These calculated values have been blurred a little, so none is exact

{"compound": "m-HfO2", "system": "one Ta atom in place of a host Hf atom immediately neighbouring a single S atom replacing O", "method": "approximate HSE06", "remark": "a level of S_O–Ta_Hf may be missing", "energy lowering upon pairing, S_O(0) + Ta_Hf(0) → S_O–Ta_Hf(0) [eV]": 0.27}
{"compound": "InGaZnO4", "space_group": "P2/m", "system": "1NN complex of Ga on the Zn sublattice with Zn on the Ga sublattice, an ordered alloy", "method": "approximate HSE06", "stabilization energy of the pair in Ga_Zn(+1) + Zn_Ga(0) → Ga_Zn–Zn_Ga(+1) [eV]": 0.46}
{"compound": "SiGe, ordered as zinc blende (the real alloy is random)", "system": "As_Si-H_i complex", "method": "approximate HSE06", "remark": "As_Si–H_i(0) can rearrange into a lower defect; As_Si–H_i can rearrange into a lower defect", "equilibrium binding energy at mid-gap [eV]": 0.43}
{"compound": "β-Ga2O3", "space_group": "C2/m", "system": "Zr_Ga-O_i pair", "method": "approximate HSE06", "binding energy (attraction positive) for Zr_Ga(+1) + O_i(+1) → Zr_Ga–O_i(+2) [eV]": 0.35}
{"compound": "zinc-blende GaAs", "space_group": "F-43m", "system": "nearest-neighbor pair of a gallium vacancy and arsenic at a gallium site", "method": "approximate HSE06", "remark": "As_Ga–v_Ga can rearrange into a lower defect; v_Ga can rearrange into a lower defect", "binding energy (positive if they attract) (Fermi level at the conduction band's bottom) [eV]": 0.6}
{"compound": "monoclinic ZrO2", "space_group": "P21/c", "system": "Hf_Zr substitution beside fluorine on the oxygen site", "method": "approximate HSE06", "association energy for F_O(0) + Hf_Zr(0) → F_O–Hf_Zr(0) [eV]": 0.02}
{"compound": "In0.5Ga0.5As, with In and Ga in alternate (001) planes (the real alloy is mostly random)", "system": "nearest-neighbor pair of silicon in place of one gallium atom and sulfur replacing an arsenic atom", "method": "approximate HSE06", "binding energy for S_As(+1) + Si_Ga(+1) → S_As–Si_Ga(+2) [eV]": 0.1}
{"compound": "bixbyite In2O3", "space_group": "Ia-3", "system": "Si_In substitution beside substitutional magnesium on the indium sublattice", "method": "approximate HSE06", "remark": "the host may rearrange around Mg_In–Si_In(+2); the host may rearrange around Mg_In(+1)", "binding energy (positive if they attract) (Mg_In(+1) + Si_In(+1) → Mg_In–Si_In(+2)) [eV]": 0.71}